{"formula": "Ca2Ga4NiSi2", "sg": "I4/mmm, #139", "xc": "ML-DFT (r2SCAN)", "electronic density of states at the Fermi level N(EF) [per eV per atom]": 0.251}
{"formula": "Co6MnP4", "sg": "P-6m2, #187", "xc": "ML-DFT (r2SCAN)", "electronic density of states at the Fermi level N(EF) [per eV per atom]": 0.325}
{"formula": "Pm2PtSi2", "sg": "P4/mbm, #127", "xc": "ML-DFT (r2SCAN)", "electronic density of states at the Fermi level N(EF) [per eV per atom]": 0.407}
{"formula": "LaPV", "sg": "P4/nmm, #129", "xc": "ML-r2SCAN+rVV10", "electronic density of states at the Fermi level N(EF) [per eV per atom]": 0.574}
{"formula": "Au3Ru4Zr", "sg": "I4/mmm, #139", "xc": "ML-DFT (r2SCAN)", "electronic density of states at the Fermi level N(EF) [per eV per atom]": 0.73}
{"formula": "CaPdSn2Y", "sg": "C2/m, #12", "xc": "ML-DFT (r2SCAN)", "electronic density of states at the Fermi level N(EF) [per eV per atom]": 0.358}
{"formula": "LaY3Os8", "sg": "P63/mmc", "xc": "ML-DFT (r2SCAN)", "electronic density of states at the Fermi level N(EF) [per eV per atom]": 0.93}
{"formula": "Sr2ZrGa2Ni3Ir6", "sg": "R3m", "xc": "ML-DFT (r2SCAN)", "electronic density of states at the Fermi level N(EF) [per eV per atom]": 0.658}
{"formula": "CoIr2Mn", "sg": "P4/mmm, #123", "xc": "ML-DFT (r2SCAN)", "electronic density of states at the Fermi level N(EF) [per eV per atom]": 0.74}
{"formula": "AgF12Hg4", "sg": "Im-3, #204", "xc": "ML-DFT (r2SCAN)", "electronic density of states at the Fermi level N(EF) [per eV per atom]": 0.231}
{"formula": "Hf7Zn2Fe3BiPd8", "sg": "P1", "xc": "ML-DFT (r2SCAN)", "electronic density of states at the Fermi level N(EF) [per eV per atom]": 0.428}
{"formula": "CoCu4", "sg": "I4/mmm, #139", "xc": "ML-DFT (r2SCAN)", "electronic density of states at the Fermi level N(EF) [per eV per atom]": 0.401}
{"formula": "Cu15Hf4Ti3Y8", "sg": "P4/mmm, #123", "xc": "ML-DFT (r2SCAN)", "electronic density of states at the Fermi level N(EF) [per eV per atom]": 0.635}
{"formula": "As2RhY2", "sg": "P63/mmc, #194", "xc": "ML-DFT (r2SCAN)", "electronic density of states at the Fermi level N(EF) [per eV per atom]": 0.421}
{"formula": "Ag3Dy6Ni14Zn", "sg": "P-1, #2", "xc": "ML-DFT (r2SCAN)", "electronic density of states at the Fermi level N(EF) [per eV per atom]": 0.666}
{"formula": "La4B3", "sg": "C2/c", "xc": "ML-DFT (r2SCAN)", "electronic density of states at the Fermi level N(EF) [per eV per atom]": 0.72}